Estimates for ideal, clean interfaces

surrogate r²SCAN+rVV10 run on film of hexagonal GaN(101̄0) on ZnSiO₃(100) finished: work of separation = 2.19 J/m²
surrogate r²SCAN+rVV10 run on Fm-3m VN(100) on Fd-3m CoCr2O4(100) (remark: this method failed a lab check: work of separation) finished: work of separation = 2.58 J/m²
surrogate r²SCAN+rVV10 run on P63/mmc AuSn(10-10) on Fm-3m Au(100) finished: work of separation = 1.79 J/m²
surrogate r²SCAN+rVV10 run on film of Pt₂Te₃(0001) on Ti₂Se(100) finished: work of separation = 1.63 J/m²
surrogate r²SCAN+rVV10 run on film of Ti₃InN(110) on AlGaAs₂(100) [zincblende (110)] (remark: this method failed a lab check: work of separation) finished: work of separation = 2.89 J/m²
surrogate r²SCAN+rVV10 run on film of Nb₃Si₂(100) on Pd₃Te₂(010) finished: work of separation = 3.42 J/m²
surrogate r²SCAN+rVV10 run on film of CuAlTe₂(110) on InAs(110) finished: work of separation = 1.19 J/m²
surrogate r²SCAN+rVV10 run on film of Ti₂C(100) on KH(100) (remark: this method failed a lab check: work of separation) finished: work of separation = 0.76 J/m²
surrogate r²SCAN+rVV10 run on I4/mcm Ir3Si(101) on I41/amd YSi2(001) finished: work of separation = 4.35 J/m²
surrogate r²SCAN+rVV10 run on film of CuAu(110) on Na(100) finished: work of separation = 1.41 J/m²
surrogate r²SCAN+rVV10 run on Pm-3m VIr3(110) on Fm-3m KCl(110) (remark: this method failed a lab check: work of separation) finished: work of separation = 0.66 J/m²
surrogate r²SCAN+rVV10 run on Pt(111) on a Sr-ended SrVO₃(001) substrate (remark: this method has passed no lab check, and failed one on pairs that react) finished: work of separation = 1.62 J/m²
surrogate r²SCAN+rVV10 run on film of Cr(100) on LaCuO₂(011̄2) (remark: this method failed a lab check: work of separation) finished: work of separation = 1.66 J/m²
surrogate r²SCAN+rVV10 run on P4/mmm TiAlN2(001) [rock salt (100)] on Fd-3m CoCr2O4(100) (remark: this method failed a lab check: work of separation) finished: work of separation = 3.61 J/m²
surrogate r²SCAN+rVV10 run on film of Hf₂Ge(101) on AgAlS₂(110) (remark: this method failed a lab check: work of separation) finished: work of separation = 1.85 J/m²
surrogate r²SCAN+rVV10 run on In(101) on TiSi2(001) (C54 structure) (remark: this method has passed no lab check, and failed one on pairs that react) finished: work of separation = 1.67 J/m²
surrogate r²SCAN+rVV10 run on film of Ir₂Si(001) on Rh₂P(111) finished: work of separation = 2.98 J/m²
surrogate r²SCAN+rVV10 run on film of ScB₂(101̄1) on InGaSb₂(100) [zincblende (110)] (remark: this method failed a lab check: work of separation) finished: work of separation = 1.58 J/m²
surrogate r²SCAN+rVV10 run on film of TiAl(001) on TiSi₂(010) (Cmcm) finished: work of separation = 4.89 J/m²
surrogate r²SCAN+rVV10 run on P63/mmc Cd(10-10) on P4/mmm NbRu(101) finished: work of separation = 2.73 J/m²
surrogate r²SCAN+rVV10 run on film of LaCu₂(101̄0) on SrCN₂(011̄2) (remark: this method failed a lab check: work of separation) finished: work of separation = 1 J/m²
surrogate r²SCAN+rVV10 run on film of Tc(0001) on CaMoO₄(112) (remark: this method failed a lab check: work of separation) finished: work of separation = 1.28 J/m²
surrogate r²SCAN+rVV10 run on Im-3m Ta(111) on P63/mmc Co(0001) finished: work of separation = 4.22 J/m²
surrogate r²SCAN+rVV10 run on film of YPd₃(100) on Bi₂GeO₅(110) (remark: this method failed a lab check: work of separation) finished: work of separation = 2.26 J/m²